Calculated results with some random noise added

1. wurtzite AlN, O-on-N substitution directly beside a single Zr atom replacing Al: approximate HSE06 ε(+2/+1) referenced to the valence band edge 3 eV
2. monoclinic HfO2, complex of lutetium at a hafnium site and titanium at a hafnium site: approximate HSE06 binding energy (positive if they attract) (Fermi level at the conduction band's bottom) -0.46 eV
3. β-Ga2O3, substitutional germanium on the gallium sublattice next to nitrogen substituting for oxygen: approximate HSE06 reaction energy gain for Ge_Ga(+1) + N_O(-1) → Ge_Ga–N_O(0) 1.09 eV